Surrogate-model predictions

At the ML-estimated r2SCAN+rVV10 level, Yb$_{3}$Si$_{5}$ (10$\bar{1}$1) on a Nb$_{2}$GaC (0001) substrate shows an ideal work of separation of 3.4 J m⁻².

At the ML-estimated r2SCAN+rVV10 level, Al (001) on top of N-terminated Ti$_{3}$AlN (111) (antiperovskite structure) (remark: this method has passed no lab check, and failed one on pairs that react) shows an ideal work of separation of 2.4 J m⁻².

According to ML-estimated r2SCAN+rVV10, hexagonal Co (0001) on an InN (0001)A substrate (remark: this method failed a lab check: work of separation) has an ideal work of separation of 2.9 J m⁻².

According to ML-estimated r2SCAN+rVV10, Y$_{3}$Ge$_{5}$ (010) on a ScTaO$_{4}$ (010) substrate (remark: this method failed a lab check: work of separation) has an ideal work of separation of 1.26 J m⁻².